CuMg$_{2}$(111) (Fddd)
functional: ML-RPBE
adsorption energy of H by RPBE: -0.2 eV

Ag$_{5}$Cu$_{3}$Sr$_{8}$(01-12) (R-3m)
functional: an ML model of the study of adsorption in HSE06 (starting from r²SCAN+rVV10's structures)
adsorption energy of CO by HSE06: -1.0 eV

CoMoP(11-21) (P-62m)
functional: ML-r2SCAN meta-GGA
adsorption energy of N by r2SCAN: -1.4 eV

Rh3La7 (Im-3m), (111) surface
functional: ML-r2SCAN meta-GGA
adsorption energy of Cl by r2SCAN: -3.3 eV

Li$_{2}$O$_{10}$Sm$_{2}$Sn$_{3}$(001) (I4/mmm)
functional: ML-RPBE
adsorption energy of N by RPBE: 2.8 eV

AlAuGeSe$_{4}$(112) (I-4)
functional: ML-r2SCAN meta-GGA
adsorption energy of C by r2SCAN: 4.0 eV

B$_{3}$CoIr$_{6}$(10-10) (P6$_{3}$mc)
functional: ML-RPBE
adsorption energy of S by RPBE: -1.7 eV

AsCdSb(120) (Pna2$_{1}$)
functional: an ML model of the study of adsorption in HSE06+D4 (starting from r²SCAN+rVV10's structures)
adsorption energy of S by HSE06+D4: -0.2 eV

CaIn$_{2}$P$_{2}$(10-10) (P6$_{3}$/mmc)
functional: ML-RPBE
adsorption energy of O by RPBE: 0.1 eV

AcAgCuSnTe$_{4}$(001) (P4/mmm)
functional: ML-RPBE
adsorption energy of H by RPBE: 0.5 eV

IrPt$_{4}$Rh$_{5}$(203) (P4/mmm)
functional: an ML model of the study of adsorption in HSE06 (starting from r²SCAN's structures)
adsorption energy of O by HSE06: 0.6 eV

Ir$_{5}$Rh$_{4}$(100) (Immm)
functional: ML-r2SCAN meta-GGA
adsorption energy of O by r2SCAN: 0.2 eV

Cu$_{3}$Sc(010) (Cmcm)
functional: ML-r2SCAN meta-GGA
adsorption energy of F by r2SCAN: -2.5 eV

Ge$_{3}$LaSi(100) (I4mm)
functional: an ML model of the study of adsorption in HSE06 (starting from r²SCAN's structures)
adsorption energy of CO by HSE06: -0.6 eV

Ba8Au2InN (Cmmm), (201) surface
functional: ML-RPBE
adsorption energy of CO by RPBE: -1.0 eV

Cr$_{7}$Zr$_{6}$(11-2) (C2/m)
functional: ML-r2SCAN meta-GGA
adsorption energy of O by r2SCAN: -3.4 eV

AlCo$_{2}$Hf$_{2}$(100) (Immm)
functional: ML-RPBE
adsorption energy of N by RPBE: -1.8 eV

TaCr3Ga2C2 (Amm2), (001) surface
functional: ML-r2SCAN meta-GGA
adsorption energy of C by r2SCAN: 2.1 eV

RhZr(10-14) (R-3m)
functional: ML-r2SCAN meta-GGA
adsorption energy of H by r2SCAN: -0.8 eV

Al$_{3}$C$_{4}$Mo$_{6}$(0001) (P-6m2)
functional: ML-r2SCAN meta-GGA
adsorption energy of H by r2SCAN: -0.7 eV

CoAg3Sn2Au16 (I-42m), (001) surface
functional: ML-r2SCAN meta-GGA
adsorption energy of N2 by r2SCAN: 2.1 eV

Ho4HgS2 (Cmcm), (011) surface
functional: ML-r2SCAN meta-GGA
adsorption energy of HCOO by r2SCAN: -3.9 eV

Pd$_{3}$Pt$_{3}$SSe(112) (Cmcm)
functional: ML-RPBE
adsorption energy of H by RPBE: -0.3 eV

Mo$_{3}$OSe$_{3}$(10-11) (R-3)
functional: an ML model of the study of adsorption in HSE06 (starting from r²SCAN+rVV10's structures)
adsorption energy of H by HSE06: -0.4 eV

BaGeMoO$_{6}$(11-22) (P312)
functional: ML-RPBE
adsorption energy of Cl by RPBE: 0.4 eV

CPdTi$_{2}$(10-11) (P6$_{3}$/mmc)
functional: ML-RPBE
adsorption energy of OH by RPBE: -1.9 eV

Ag2ZnIn2S5 (Cm), (010) surface
functional: ML-RPBE
adsorption energy of O by RPBE: 2.1 eV

Nb28Al12Si2C21 (P-3), (0001) surface
functional: an ML model of the study of adsorption in HSE06+D4 (starting from r²SCAN's structures)
adsorption energy of H by HSE06+D4: -0.8 eV

InNa$_{2}$Pd$_{2}$(001) (Immm)
functional: ML-RPBE
adsorption energy of H by RPBE: 0.0 eV

Ba1 Ca1 O4 (P21/c, No. 14), (100) surface plane
functional: an ML model of the study of adsorption in HSE06 (starting from r²SCAN's structures)
adsorption energy of H by HSE06: -0.2 eV

Ag$_{2}$AuCa$_{2}$(001) (C2/m)
functional: ML-RPBE
adsorption energy of CH3 by RPBE: 0.7 eV

TaFeC2 (R-3m), (10-14) surface
functional: ML-RPBE
adsorption energy of OH by RPBE: -0.1 eV